Compound; Functional; Remark; E-modulus [GPa]
Ti₀.₄₉Al₀.₂₄Ta₀.₁₉Nb₀.₀₈O₂.₀₁₅ glass; ML-r2SCAN+rVV10; a learned potential made the glass; 116
amorphous Si45Al41Mg14 oxide; ML-r2SCAN+rVV10; a learned potential made the glass; 97
amorphous Sb41As20Te31S8; ML-r2SCAN+rVV10; a learned potential made the glass; 24.2
amorphous Ta47Al35Zr10Hf8 oxide; ML-r2SCAN+rVV10; a learned potential made the glass; 114
Si₀.₈B₀.₁Al₀.₁O₁.₉ glass; ML-r2SCAN+rVV10; a learned potential made the glass; 64
amorphous Al40Si32La28 oxide; ML-r2SCAN+rVV10; a learned potential made the glass; 88
amorphous Ge41Te27Se32; ML-r2SCAN+rVV10; a learned potential made the glass; 23.4
amorphous B79N21 at 2.359 g/cm³; ML-r2SCAN+rVV10; a learned potential made the glass; 302
As₁₈Se₇₅Ti₇ glass; ML-r2SCAN+rVV10; a learned potential made the glass; 15.0
Al₂Nb₄₉Se₁₆Si₃₃ glass; ML-r2SCAN+rVV10; a learned potential made the glass; 142
As₉Se₄₀Te₅₁ glass; ML-r2SCAN+rVV10; a learned potential made the glass; 16.9
As₄₅Se₃₂Te₂₃ glass; ML-r2SCAN+rVV10; a learned potential made the glass; 17.1
S₂₂Si₂₇Ta₃Te₄₈ glass; ML-r2SCAN+rVV10; a learned potential made the glass; 15.4
Si₀.₆₇Al₀.₂₉In₀.₀₄O₁.₈₃₅ glass; ML-r2SCAN+rVV10; a learned potential made the glass; 76
amorphous Hf40Au51P9; ML-r²SCAN; "a learned potential made the glass; the modulus is about 15% above a fully relaxed glass's"; 102
Zr₀.₆₅Ge₀.₃₅O₂ glass; ML-r2SCAN+rVV10; a learned potential made the glass; 112